Ti6WZn5 (Cmmm) by ML-r2SCAN -> estimated band-gap energy 0.0 eV
monoclinic SiSe2 (P21/c, #14), vanadium at the silicon position by ML-HSE06 (remark: further charges may be stable) -> (0/+1) donor level above the valence band 0.2 eV
SiGe (Ge fraction 0.78125)/SiGe (Ge fraction 0.6875) interface, coherently strained to (110)-oriented Ge by ML-HSE06 + spin-orbit coupling (remark: this method failed a lab check) -> conduction band offset of Si0.3125Ge0.6875 with respect to Si0.21875Ge0.78125 0.0 eV
film of Ir(111) on B-ended CuAl2-type Ta2B(001) by ML-r2SCAN+rVV10 (remark: this method failed a lab check) -> work of separation 5.4 J m⁻²